Estimates for ideal, clean interfaces

α-Co₂Si(001)/trigonal GaAsO₄(01-12) was studied in estimated r²SCAN+rVV10 (remark: this method failed a lab check: work of separation), where its interfacial work of separation equals 1.38 J/m².
the Ca(111)/Sr-ended orthorhombic perovskite-type SrHfO₃(101) interface was studied in estimated r²SCAN+rVV10 (remark: this method failed a lab check: a work of adhesion's change between two substrates), where its interfacial work of separation equals 0.98 J/m².